Estimates, from a fitted model

For each compound: ML-estimated Debye temperature [K]; ML-estimated polycrystalline Young's modulus [GPa]; ML-estimated mean atomic volume [Å³]
Ca4Si3Ru = 369 94 23.6
Na2Y2NbF8 = 359 75 14.62
Pt3RhGe = 250 194 14.66
Ce2Re2.2Pd0.8Si5 = 323 188 17.60
Tm4PdAs = 208 85 24.1
Ba2Zn2Ni(SeO)2 = 242 90 19.36
V0.01Ti0.99O2 = 755 269 10.67
Pr3Re7 (I-43m) = 182 113 19.41
YAsPd3 = 231 114 17.18
NbZn22 = 338 127 15.10
PrZr (Im-3m) = 185 53 29.1
YPd4P12 = 415 154 16.82
Ta0.98Hf0.02 = 255 179 18.17
Tm2CoCd8 = 210 83 21.5
LaFePO0.9F0.1 = 360 131 16.81
CaNi3P = 345 159 13.88